# Machine-learning estimates for known or invented materials

| Crystal | Symmetry | Case | Functional | Remark | (+/0) defect level above the top of the valence band [eV] |
|---|---|---|---|---|---|
| La1 P1 Se1 Sr1 | R3m | phosphorus vacancy (VP) | ML-r2SCAN+rVV10 with HSE06 band edges | further charges may be stable | 1.52 |
| Cd1 K1 Sb1 | P4/nmm | antimony self-interstitial (Sbᵢ) | ML-HSE06 | further charges may be stable | 0.32 |
| Ca2 O4 Ti1 | Pnma | nitrogen-for-oxygen substitution (NO) | ML-HSE06 | further charges may be stable | 1.38 |
| Au3 P7 Sn1 | P2₁/m | sulfur-for-phosphorus substitution (SP) | ML-r2SCAN with HSE06 band edges | further charges may be stable | 0.45 |
| O3 Ti1 Zn1 | R3c | chromium-for-zinc substitution (CrZn) | ML-r2SCAN with HSE06 band edges | further charges may be stable | 3.51 |
| anti-bixbyite Mg₃N₂ | - | sulfur-for-nitrogen substitution (SN) | ML-r2SCAN with HSE06 band edges | further charges may be stable | 2.72 |
| Ge3 Ir1 O2 Se6 | P2₁3 | bromine-for-oxygen substitution (BrO) | ML-HSE06 | further charges may be stable | 1.06 |
| Ga1 Li1 O2 | P3̄m1 | cobalt-for-lithium substitution (CoLi) | ML-HSE06 | further charges may be stable | 3.74 |
| K3 Nb1 Se4 | Pnma | iodine-for-selenium substitution (ISe) | ML-HSE06 | further charges may be stable | 1.78 |
| Ba5 O6 Sr1 | C2/m | thulium-for-strontium substitution (TmSr) | ML-HSE06 | further charges may be stable; 4f levels left out | 3.49 |
| Cd1 S1 | P6₃mc | holmium-for-cadmium substitution (HoCd) | ML-HSE06 | further charges may be stable; 4f levels left out | 2.16 |
| Ca1 Mg1 Si1 | Pnma | calcium self-interstitial (Caᵢ) | ML-HSE06 | further charges may be stable | 0.26 |